Co2Si2Ti [I4/mmm] / ML-r2SCAN / highest phonon frequency 519 cm-1
Al5Cu4PdY2 [C2/m] / ML-r2SCAN / size of the spin polarisation at Fermi level 2.5 %
BaTm2MgO5 [P2], at 300 K / ML-r2SCAN / tunnelling percent of conductivity 11.1
F6HfMo [R-3] / ML-r²SCAN+U and HSE06 / total infrared intensity 2981 km/mol
Mg4O22SeTi3V9 [R3] / ML-r²SCAN+U / lead of parallel spins over the best other order -47 meV per magnetic atom
Dy2Ga5Ni3 [Ibam] / ML-r2SCAN / Poisson ratio 0.295
molybdenum mononitride/diamond(110) Schottky contact / ML-r²SCAN with HSE06 band edges (remark: this method failed a lab check) / hole barrier 1.16 eV
Br6Fr2Mn [Fm-3m] / ML-r²SCAN+U+rVV10 / estimated band gap with spin-orbit coupling 0.52 eV
C17H11LaO11 [P-1] / ML-r2SCAN / highest phonon frequency 3443 cm-1
AcBaH6Na [P3] / ML-r²SCAN shifted to the HSE06 gap / onset of direct absorption at 10 per μm 4.48 eV
CoLa2 [C2/m] / ML-r2SCAN / Poisson ratio 0.319
TlSnSe3 [P21/m] / ML-r²SCAN+rVV10 / Debye temperature 155 K